Surrogate-model predictions

- alpha-quartz silica, Li–K defect pair (Li_i–K_i): ML-predicted HSE06 hybrid DFT (remark: shallow levels aren't counted) (+2/0) level's depth below the conduction band minimum 2.75 eV
- ferroelectric orthorhombic hafnium oxide, H–W defect pair (H_i–W_Hf): estimated HSE06 hybrid DFT (remark: shallow levels aren't counted) (+1/0) level relative to the valence band maximum 3.82 eV
- 4H-silicon carbide (P63mc, no. 186), O–Cl defect pair (O_i–Cl_Si): ML-HSE06 hybrid DFT pair binding energy for Cl_Si^+3 + O_i^0 -> (Cl_Si-O_i)^+3 (positive if bound) 0.92 eV
- alpha-alumina (R-3c, no. 167), Ti–Sn defect pair (Ti_Al–Sn_Al): ML-predicted HSE06 hybrid DFT pair binding energy for p-type limit, E_F = E_v (positive if bound) -0.4 eV
- zinc-blende boron nitride, vanadium interstitial neighboring the O interstitial: surrogate HSE06 hybrid DFT pair binding energy for n-type limit, E_F = E_c (positive if bound) 1.27 eV
- germanium, H–Cl defect pair (H_i–Cl_Ge): ML-predicted HSE06 hybrid DFT pair binding energy for Cl_Ge^0 + H_i^+1 -> (Cl_Ge-H_i)^+1 (positive if bound) 2 eV
- monoclinic zirconia (P21/c, no. 14), Si hopping between interstitial positions, charge state +2: surrogate HSE06 hybrid DFT migration barrier 2.59 eV
- bixbyite indium oxide (Ia-3, no. 206), Pd hopping between interstitial positions, charge state 0: surrogate HSE06 hybrid DFT migration barrier 0.62 eV